These calculated values have been blurred a little, so none is exact.

For a system consisting of La on Hf's site next to Ta on Hf's site in HfO2 (Pca21) (remark: some electrons of La_Hf–Ta_Hf(-4) may be the host's own; La_Hf–Ta_Hf(-4) may not be converged; some electrons of La_Hf–Ta_Hf(-5) may be the host's own; La_Hf–Ta_Hf(-5) may not be converged), the approximate HSE06 transition level above valence band (-4/-5) is 5.88 eV.
Entry for Fᵢ-Hᵢ in bixbyite indium(III) oxide: approximate PBE0 transition level above valence band (+1/0) = 0.80 eV.
Modelling Ta_Hf-Vac_O in HZO (Pc, monoclinic, ordered alloy) with approximate r²SCAN, one finds that the transition level above valence band (+1/0) is about 3.4 eV.
When Vac_Al-Vac_O in rhombohedral LAO is treated with approximate PBE0, the transition level above valence band (-2/-3) is 5.25 eV.
